compound & symmetry & case & theory & remark & result \\
\hline
CuCa on amorphous HfO2 & - & - & ML-DFT (r2SCAN) & a learned potential made the glass; this method failed a lab check & effective gate work function φm,eff 3.28 eV \\
Al4InSb5 & Imm2 & silicon atom occupying an aluminum lattice site, at the allowed chemical potentials that minimize its formation energy & ML-r2SCAN+rVV10 with HSE06 band edges & further charges may be stable & defect formation energy E^f for a mid-gap Fermi level 0.93 eV \\
Ni (001)/β-NaFeO2-type LiGaO2 (010) interface & - & - & ML-r2SCAN+rVV10 with HSE06 band edges & - & n-type barrier height 1.61 eV \\
I4/m Ga2Te5(101) on Pna21 CdP2(100) & - & - & ML-r2SCAN+rVV10 with HSE06 band edges & - & valence band offset ΔEv (positive if lower in CdP2) -0.05 eV \\
amorphous Mg54La23Ta13Ge10 oxide & - & - & ML-hybrid DFT (HSE06) & a learned potential made the glass & estimated bandgap energy with band tails included 4.98 eV \\
cubic Ge (110) on top of cubic RbF (100) & - & - & ML-r2SCAN+rVV10 with HSE06 band edges & - & valence band offset ΔEv (positive if lower in RbF) 3.69 eV \\
GaIn3O6 & Ia-3 & (111) slab, from the bulk band edges & ML-DFT (r2SCAN) & - & ionization potential 6.82 eV \\
La3O4 & I4/mmm & - & ML-r2SCAN+rVV10 & - & enthalpy of formation -3.48 eV atom⁻¹ \\